| Compound | Symmetry | Method | Ordinary index n_o at 589 nm (E ⊥ c) |
|---|---|---|---|
| TlAlO2 | I4/mcm | ML-r2SCAN+rVV10 shifted to the HSE06 gap | 2.38 |